Machine-learning estimates, not calculations

monoclinic HfO2 (space group P21/c), complex of arsenic in place of one hafnium atom and a Na_i interstitial; surrogate HSE06 (remark: shallow levels aren't counted); transition level above valence band (0/-2): 4.45 eV